## tetragonal RbLiAl10O16 (space group P-42m)
ML-DD-r2SCANH with spin-orbit coupling results
predicted band gap: 8.68 eV

## amorphous Hf44Ca29La15Al12 oxide
ML-r2SCAN+rVV10 results
remark: a learned potential made the glass
modulus of elasticity: 105 GPa

## tetragonal AgAuSn4 (space group I-4m2), (116) surface
ML-r2SCAN results
WF: 4.27 eV

## orthorhombic Na4La2O5 (space group Pnna), (101) surface, from the bulk band edges
ML-r2SCAN results
IP: 3.74 eV

## Sb3Os on amorphous Al2O3
ML-r2SCAN results
remark: a learned potential made the glass; this method failed a lab check
effective gate work function φm,eff: 4.73 eV

## Sn(100)/YF3(001)
ML-r2SCAN+rVV10 results
remark: this method failed a lab check
work of interfacial separation per unit area: 0.41 J/m2

## tetragonal Mn3AsTe4 (space group I-42m), Mn vacancy diffusion, path: the easiest
ML-r2SCAN on a learned potential's paths results
E_mig: 0.56 eV

## cubic YZn(100) on top of monoclinic HfO2(11-1)
ML-r2SCAN+rVV10 with HSE06 band edges results
remark: this method failed a lab check
ΦBn: 0.97 eV